Compound	Space group	Theory	Remark	Result
amorphous SiO2/HfO2 with an oxide layer of 75% Ta and 25% U	-	ML-r²SCAN	a learned potential made the glass; this method failed a lab check; the HfO2 is largely crystalline	threshold voltage shift -0.274 V
Zn4CuGeO6	P222, orthorhombic	ML-r²SCAN	-	bulk modulus B0 129 GPa